Estimated by a model fitted to DFT

* AlGaAs<sub>2</sub>(112) [zincblende (110)] covered by trigonal Si<sub>3</sub>N<sub>4</sub>(10-10): estimated r²SCAN+rVV10 ideal work of separation 1.78 J m-2
* Gd<sub>2</sub>BiO<sub>2</sub>(101) covered by LuMg(111): estimated r²SCAN+rVV10 ideal work of separation 2.43 J m-2
* HfO<sub>2</sub>(010) [Pbca] covered by YAg(110): estimated r²SCAN+rVV10 (remark: this method failed a lab check: work of separation) ideal work of separation 1.83 J m-2
* MgAu(111) covered by Ti<sub>8</sub>C<sub>5</sub>(0001): estimated r²SCAN+rVV10 ideal work of separation 3.19 J m-2
* Na<sub>4</sub>OI<sub>2</sub>(001) covered by IrO<sub>2</sub>(110): estimated r²SCAN+rVV10 (remark: this method failed a lab check: work of separation) ideal work of separation 0.77 J m-2
* Im-3m Ta(110) on Fm-3m Co2FeAl(111): estimated r²SCAN+rVV10 ideal work of separation 4.71 J m-2
* R-3 CaMgC2O6(10-11) on Pbcn BiVO4(010): estimated r²SCAN+rVV10 ideal work of separation 0.63 J m-2
* Ni(111) covered by FeNi<sub>3</sub>(110): estimated r²SCAN+rVV10 ideal work of separation 3.95 J m-2
* K(110)/W<sub>2</sub>C(101) stack: estimated r²SCAN+rVV10 (remark: this method has passed no lab check, and failed one on pairs that react) ideal work of separation 1.04 J m-2
* Al(100) covered by NbGa<sub>3</sub>(112): estimated r²SCAN+rVV10 ideal work of separation 2.27 J m-2
* Fe(110) covered by Cs(110): estimated r²SCAN+rVV10 ideal work of separation 0.94 J m-2
* TiO<sub>2</sub>(100) [P4<sub>2</sub>/mnm] covered by CrO<sub>2</sub>(101): estimated r²SCAN+rVV10 (remark: this method failed a lab check: work of separation) ideal work of separation 0.48 J m-2
* Pd<sub>3</sub>S(001) covered by Sc<sub>3</sub>InN(100): estimated r²SCAN+rVV10 ideal work of separation 3.44 J m-2
* TiAl(110) covered by BaMoO<sub>3</sub>(110): estimated r²SCAN+rVV10 ideal work of separation 2.3 J m-2
* Mo(100) covered by Zr<sub>9</sub>S<sub>2</sub>(001): estimated r²SCAN+rVV10 ideal work of separation 5.04 J m-2
* K<sub>2</sub>PtS<sub>2</sub>(001) covered by Ca<sub>3</sub>BiN(110): estimated r²SCAN+rVV10 ideal work of separation 1.04 J m-2
* F-43m GaAs(110) on P-4m2 InGaP2(112) [zincblende (110)]: estimated r²SCAN+rVV10 ideal work of separation 1.77 J m-2
* cubic ZrO<sub>2</sub>(110) covered by IrF<sub>3</sub>(10-14): estimated r²SCAN+rVV10 ideal work of separation 2.99 J m-2
* Hf(10-10) covered by Cu<sub>3</sub>Ge(001): estimated r²SCAN+rVV10 ideal work of separation 3.56 J m-2
* AlInAs<sub>2</sub>(001) [zincblende (100)] covered by CoGe<sub>2</sub>(110): estimated r²SCAN+rVV10 (remark: this method failed a lab check: work of separation) ideal work of separation 1.56 J m-2
* Rb₂HgO₂(001)/LiCoO₂(101̄4): estimated r²SCAN+rVV10 ideal work of separation 0.33 J m-2
* Ba<sub>4</sub>As<sub>2</sub>O(001) covered by BaO<sub>2</sub>(001): estimated r²SCAN+rVV10 ideal work of separation 0.66 J m-2
* cubic GaN(111)A covered by Tm(0001): estimated r²SCAN+rVV10 (remark: this method failed a lab check: work of separation) ideal work of separation 3.99 J m-2
* Ca<sub>2</sub>Nb<sub>2</sub>O<sub>7</sub>(110) covered by ZnGeP<sub>2</sub>(110): estimated r²SCAN+rVV10 ideal work of separation 0.75 J m-2
* ScF<sub>3</sub>(100) covered by Ag<sub>2</sub>F(10-10): estimated r²SCAN+rVV10 (remark: this method failed a lab check: work of separation) ideal work of separation 1.11 J m-2
* Cmc21 MoP2(021) on P63/mmc Ti(0001): estimated r²SCAN+rVV10 ideal work of separation 4.19 J m-2
* P-6m2 MoC(11-20) on P63/mmc Ti(0001): estimated r²SCAN+rVV10 ideal work of separation 6.06 J m-2
* α-W(110) covered by ScGe(010): estimated r²SCAN+rVV10 ideal work of separation 3.21 J m-2
* SrF<sub>2</sub>(110) covered by HfN(100): estimated r²SCAN+rVV10 (remark: this method failed a lab check: work of separation) ideal work of separation 0.91 J m-2
* Nb<sub>5</sub>Se<sub>4</sub>(110) covered by NdHg(100): estimated r²SCAN+rVV10 ideal work of separation 1.74 J m-2
* Fe<sub>3</sub>C(110) covered by ZrMo<sub>2</sub>(111): estimated r²SCAN+rVV10 ideal work of separation 4.79 J m-2
* Mo(100) covered by PtSn<sub>2</sub>(110): estimated r²SCAN+rVV10 ideal work of separation 3.13 J m-2